Formula; Theory; Remark; Work of separation [J/m²]
cubic lanthanum hafnate (110)/orthorhombic Rb2P3 (001) stack; ML-r2SCAN+rVV10; this method failed a lab check; 0.40
rhombohedral SnSb2Te4 (0001)/tetragonal copper zinc germanium sulfide (001) stack; ML-r2SCAN+rVV10; this method failed a lab check; 0.45
monoclinic CuAl (10-1)/monoclinic yttrium oxyorthogermanate (11-1) stack; ML-r2SCAN+rVV10; this method failed a lab check; 1.50
Fm-3m ZrB12(100) on Pbcn Mo2C(101); ML-r2SCAN+rVV10; this method failed a lab check; 4.70